| formula | method | remark | n-type Schottky barrier [eV] |
|---|---|---|---|
| I41md NbAs(001) on Pnna BiTaO4(010) | ML-r²SCAN+rVV10 with HSE06 band edges | this method failed a lab check | 1.05 |
| I4/mcm Hf₂Si(211)/Fm3̄m CaS(100) interface, fit 2 | ML-r²SCAN+rVV10 with HSE06 band edges | this method failed a lab check | 0.46 |
| Cmcm Nb₂B₃(010)/6H SiC(0001)B interface | ML-r²SCAN+rVV10 with HSE06 band edges | this method failed a lab check | 0.84 |
| P6₃/mmc Ti₂InN(0001)/I4̄2d SiO₂(101) interface | ML-r²SCAN+rVV10 with HSE06 band edges | this method failed a lab check | 2.54 |
| Fm-3m Co2FeAl(110) on R-3 CaSnO3(0001) | ML-r²SCAN+rVV10 with HSE06 band edges | this method failed a lab check | 1.38 |
| I4/m Ti₅Te₄(110)/Fm3̄m Li₂O(111) interface | ML-r²SCAN+rVV10 with HSE06 band edges | this method failed a lab check | 4.02 |
| P6₃/mmc Dy(101̄0)/F4̄3m CuCl(110) interface | ML-r²SCAN+rVV10 with HSE06 band edges | this method failed a lab check; 4f levels left out | 0.86 |
| Pm3̄m HoTl(100)/F4̄3m ZnSe(100) interface | ML-r²SCAN+rVV10 with HSE06 band edges | this method failed a lab check; 4f levels left out | 0.85 |
| Pm-3n Nb3Te(110) on I41/amd TiO2(101) | ML-r²SCAN+rVV10 with HSE06 band edges | this method failed a lab check | 0.08 |
| P6₂22 NbGe₂(101̄0)/Fm3̄m LaP(100) interface | ML-r²SCAN+rVV10 with HSE06 band edges | this method failed a lab check | -0.42 |
| Pm3̄m ScPd₃(110)/Fm3̄m Xe(111) interface | ML-r²SCAN+rVV10 with HSE06 band edges | this method failed a lab check | 2.44 |
| Fddd TiSi₂(001)/Fm3̄m RbCl(100) interface | ML-r²SCAN+rVV10 with HSE06 band edges | this method failed a lab check | 1.48 |
| Cmcm LaRh(010) on Fm-3m PbTe(111) | ML-r²SCAN+rVV10 with HSE06 band edges | this method failed a lab check | -0.35 |
| I4₁md NbP(103)/Pbam Bi₂Al₄O₉(010) interface | ML-r²SCAN+rVV10 with HSE06 band edges | this method failed a lab check | 1.27 |
| Fm3̄m Ni(100)/F4̄3m BP(110) interface | ML-r²SCAN+rVV10 with HSE06 band edges | this method failed a lab check | 1.29 |
| Fd-3m Ti2C(111) on R-3m CdCN2(01-12) | ML-r²SCAN+rVV10 with HSE06 band edges | this method failed a lab check | 1.61 |
| P6/mmm TiB₂(0001)/P4/nmm PbBrF(001) interface | ML-r²SCAN+rVV10 with HSE06 band edges | this method failed a lab check | 0.57 |
| Fm3̄m Au(111)/F4̄3m GaP(110) interface | ML-r²SCAN+rVV10 with HSE06 band edges | this method failed a lab check | 1.34 |
| I4/mmm Hf₃Te₂(001)/Fd3̄m C(100) interface | ML-r²SCAN+rVV10 with HSE06 band edges | this method failed a lab check | 3.96 |
| Fm3̄m HoTe(100)/P6₃mc InN(101̄0) interface, fit 3 | ML-r²SCAN+rVV10 with HSE06 band edges | this method failed a lab check; 4f levels left out | -0.85 |
| I4/mmm La2BiO2(101) on Cccm SrGa2Te4(110), fit 2 | ML-r²SCAN+rVV10 with HSE06 band edges | this method failed a lab check | -0.01 |
| Fd3̄m LaRh₂(100)/Fm3̄m Cs₂GeF₆(110) interface, fit 2 | ML-r²SCAN+rVV10 with HSE06 band edges | this method failed a lab check | 1.08 |
| P6₃/mmc Mo₂GaC(101̄2)/Cccm SrGa₂Te₄(010) interface | ML-r²SCAN+rVV10 with HSE06 band edges | this method failed a lab check | -0.16 |
| Im-3m Nb(110) on Pna21 LiB3O5(210) | ML-r²SCAN+rVV10 with HSE06 band edges | this method failed a lab check | 3.03 |
| Cmcm YGe(111) on F-43m AlP(110) | ML-r²SCAN+rVV10 with HSE06 band edges | this method failed a lab check | 0.65 |
| I4/mcm Mo₅Ge₃(110)/P2₁/c ZrO₂(110) interface, fit 3 | ML-r²SCAN+rVV10 with HSE06 band edges | this method failed a lab check | 1.47 |
| P6₃/mmc Ti₂AlN(0001)/F4̄3m CdS(100) interface | ML-r²SCAN+rVV10 with HSE06 band edges | this method failed a lab check | 0.43 |
| Pnma Fe3C(010) on F-43m BP(110) | ML-r²SCAN+rVV10 with HSE06 band edges | this method failed a lab check | 1.28 |
| I4/mcm Ta₂Ni(101)/P3̄m1 PtS₂(0001) interface | ML-r²SCAN+rVV10 with HSE06 band edges | this method failed a lab check | 0.76 |
| Cmcm ScSi(001)/Fm3̄m BaSe(100) interface | ML-r²SCAN+rVV10 with HSE06 band edges | this method failed a lab check | 0.47 |
| Fm3̄m Al(111)/I4̄2m Cu₂CdGeSe₄(103) interface | ML-r²SCAN+rVV10 with HSE06 band edges | this method failed a lab check | 0.11 |
| Im3̄m Li(110)/R3̄ Y₆WO₁₂(112̄0) interface | ML-r²SCAN+rVV10 with HSE06 band edges | this method failed a lab check | 0.36 |